# A fitted model's guesses (not simulated directly)

At the ML-r²SCAN level, Ca3VC3 (Cmcm) shows an elastic constant C33 of 159 GPa.
According to ML-r²SCAN, Hf2Rh3Zr (P4/mmm, #123) has an elastic constant C33 of 242 GPa.
At the ML-r²SCAN+rVV10 level, I2Ra3Si (Fddd, #70) shows an elastic constant C33 of 36 GPa.
At the ML-r²SCAN+U level, O2RuSe2Sr2 (R-3m, #166) shows an elastic constant C33 of 100 GPa.
At the ML-r²SCAN level, Mo2NaO8Y (P1, #1) shows an elastic constant C33 of 135 GPa.
At the ML-r²SCAN level, Au2Ga4MgSr (Amm2, #38) shows an elastic constant C33 of 111 GPa.
At the ML-r²SCAN level, Mo2NbTaY4 (Amm2, #38) shows an elastic constant C33 of 132 GPa.
According to ML-r²SCAN, Pd5CuS (P4/mmm) has an elastic constant C33 of 223 GPa.
At the ML-r²SCAN level, TiHf4V3 (Pmmm) shows an elastic constant C33 of 164 GPa.
At the ML-r²SCAN level, AlCuHfNi (P63mc, #186) shows an elastic constant C33 of 271 GPa.
According to ML-r²SCAN+rVV10, F3GaH8N2Si10 (I222, #23) has an elastic constant C33 of 38 GPa.
According to ML-r²SCAN, MnGa2Si6 (P-62m) has an elastic constant C33 of 167 GPa.
According to ML-r²SCAN, As2CdMg2 (P3m1, #156) has an elastic constant C33 of 86 GPa.
According to ML-r²SCAN, Sn5Zn7 (P-62m, #189) has an elastic constant C33 of 91 GPa.
At the ML-r²SCAN level, O7Sn2SrZn2 (I4/mmm, #139) shows an elastic constant C33 of 252 GPa.
According to ML-r²SCAN, Ga2La3Ni7 (R-3m, #166) has an elastic constant C33 of 181 GPa.
According to ML-r²SCAN+U, FFeO4Te (P-1, #2) has an elastic constant C33 of 130 GPa.
According to ML-r²SCAN, Sc3Mn2MgGe3 (Amm2) has an elastic constant C33 of 161 GPa.
At the ML-r²SCAN+rVV10 level, CdMgSe4Zn2 (I-42m, #121) shows an elastic constant C33 of 75 GPa.
At the ML-r²SCAN level, Fe4Hf9Mg3Ru (Pca21, #29) shows an elastic constant C33 of 169 GPa.
At the ML-r²SCAN level, ZrAs2Zn (P4/mmm) shows an elastic constant C33 of 165 GPa.
At the ML-r²SCAN level, AsBa2EuO6 (P21/c, #14) shows an elastic constant C33 of 230 GPa.
At the ML-r²SCAN level, BaInS4Y (P21/c, #14) shows an elastic constant C33 of 81 GPa.
At the ML-r²SCAN level, CaF4Zn (Cmc21, #36) shows an elastic constant C33 of 112 GPa.
At the ML-r²SCAN+rVV10 level, Ge5H6N2O5 (P-1, #2) shows an elastic constant C33 of 38 GPa.
According to ML-r²SCAN, AgF8Fr2 (I4/mmm, #139) has an elastic constant C33 of 32 GPa.
At the ML-r²SCAN+U level, Cl2F8Mn4O3Te (R3m, #160) shows an elastic constant C33 of 49 GPa.
According to ML-r²SCAN+U, GaMnO6Pt (Amm2, #38) has an elastic constant C33 of 436 GPa.
According to ML-r²SCAN+rVV10, Au2K21Te28V3 (Aem2, #39) has an elastic constant C33 of 27 GPa.
At the ML-r²SCAN+U and HSE06 level, Cr2GaLiO13Se4 (C2/c, #15) shows an elastic constant C33 of 121 GPa.
According to ML-r²SCAN, Al3Au2Ba (C2/m, #12) has an elastic constant C33 of 113 GPa.
According to ML-r²SCAN, Al2Mo3O12 (Pba2, #32) has an elastic constant C33 of 92 GPa.